Within ML-r²SCAN+rVV10 shifted to the HSE06 gap, La2GeS5 [P21/c] is found to have a birefringence at 589 nm of 0.07. RbAl7O2N6 [I-4m2] was studied in ML-r²SCAN+rVV10 shifted to the HSE06 gap, where its birefringence at 589 nm equals 0.03. Cs4PbO4 [P-1] was studied in ML-r²SCAN shifted to the HSE06 gap, where its birefringence at 589 nm equals 0.03. AsTeS2 [P1] was studied in ML-r²SCAN+rVV10 shifted to the HSE06 gap, where its birefringence at 589 nm equals 0.9. Within ML-r²SCAN+rVV10 shifted to the HSE06 gap, RbGeSbI6 [P312] is found to have a birefringence at 589 nm of 0.07. Within ML-r²SCAN+U shifted to the HSE06 gap, Mn2(TaO3)3 [Pban] is found to have a birefringence at 589 nm of 0.24. Na2TlPuBr6 [R3] was studied in ML-r²SCAN+rVV10 shifted to the HSE06 gap, where its birefringence at 589 nm equals 0.009. LiErCr2O8 [P2/c] was studied in ML-r²SCAN shifted to the HSE06 gap, where its birefringence at 589 nm equals 0.10.